Machine-learning estimates for possibly hypothetical materials.

formula & theory & remark & work of separation [J m-2] \\
\hline
Cmcm ZrSi2(001) on I-43d Y2C3(110) & ML-r2SCAN+rVV10 & this method failed a lab check & 2.2 \\
P-6m2 MoC(11-20) on F-43m AgI(100) & ML-r2SCAN+rVV10 & this method failed a lab check & 1.4 \\
P-3m1 Ta2C(10-10) on F-43m BeS(110) & ML-r2SCAN+rVV10 & this method failed a lab check & 2.2 \\
Pnma CaH2(011) on Fd-3m Si(110) & ML-r2SCAN+rVV10 & this method failed a lab check & 1.6 \\
P4/nmm InBi(102) on F-43m CdS(110) & ML-r2SCAN+rVV10 & this method failed a lab check & 0.5 \\
P-62m TaN(10-10) on Pmmn Ag3Sn(100) & ML-r2SCAN+rVV10 & this method failed a lab check & 2.5 \\
P-3m1 ZrTe2(0001) on Fm-3m MgO(100) & ML-r2SCAN+rVV10 & this method failed a lab check & 0.3 \\
Pm-3n Cr3Si(100) on P-6m2 TaN(10-10) & ML-r2SCAN+rVV10 & this method failed a lab check & 3.1 \\
F-43m AlP(110) on R-3m KLaS2(10-14) & ML-r2SCAN+rVV10 & this method failed a lab check & 0.6 \\
I41/amd HfSiO4(100) on P63/mmc MoTe2(0001) & ML-r2SCAN+rVV10 & this method failed a lab check & 0.4 \\
I4/mmm MoSi2(001) on Cmcm InPO4(011) & ML-r2SCAN+rVV10 & this method failed a lab check & 1.6 \\
Fm-3m TiN(100) on P21/c TaON(11-1) & ML-r2SCAN+rVV10 & this method failed a lab check & 1.6 \\